Learned estimates of DFT results for materials that may not exist (not simulated directly):

C5H3BrO2 in Pna21 / ML-r2SCAN+rVV10 / electron effective mass m* 5.4 m_0
Sr5Ge2P6 in C2/c, (001) surface / ML-DFT (r2SCAN) / specific surface energy 0.59 J m-2